Within ML-r2SCAN+rVV10, the B-terminated NbB2(0001) (aluminium diboride type)–Ag(001) interface (remark: this method failed a lab check) is found to have a work of separation of 2.4 J/m².
Within ML-r2SCAN, a film of Zr2Pd on O-terminated diamond(111) is found to have an interface energy of -6.3 J/m².
Within ML-r2SCAN, Al8 Fe1 Mn2 (space group Cmcm, No. 63) is found to have an estimated band gap of 0.0 eV.
Within ML-r2SCAN, crystalline Nb3Fe on amorphous ZrO2 with 7 O/nm² between them (remark: a learned potential made the glass) is found to have a unrelaxed work of separation of 3.0 J/m².
Ir(111) on ReB2(11−20) (rhenium diboride structure) was studied in ML-r2SCAN+rVV10 (remark: this method failed a lab check), where its work of separation equals 5.4 J/m².
H/Cu site exchange in Cu1 H1 Y1 (space group P-62m, No. 189) (charge: 0) was studied in ML-r2SCAN, where its energy to exchange two nearby atoms equals 1.0 eV.
Within ML-HSE06 with spin–orbit coupling, the interface of Al0.5In0.5P with Al0.6875In0.3125As, pseudomorphic on Ge(110) (remark: this method failed a lab check) is found to have a hole barrier from the first layer into the second of -0.5 eV.
Within ML-r2SCAN, TiN on 3C-SiC(110) is found to have an interface energy of 2.6 J/m².
Within ML-r2SCAN+rVV10, In1 Se3 Sn2 (space group I4/mmm, No. 139) (remark: without LO-TO splitting) is found to have a highest zone-center phonon of 142 cm-1.
monolayer α-In2Se3 (tetrahedral In down) on PtTe was studied in ML-r2SCAN+rVV10, where its unrelaxed work of separation equals 0.3 J/m².
Within ML-r2SCAN, Cu2 La4 Mg3 (space group P2/m, No. 10) is found to have a shear modulus of 15 GPa.
Within ML-r2SCAN+rVV10, Se-S-Sb-Ge glass (9 at.% S, 7 at.% Sb and 5 at.% Ge, balance Se) (remark: a learned potential made the glass) is found to have a density of 4.2 g/cm³.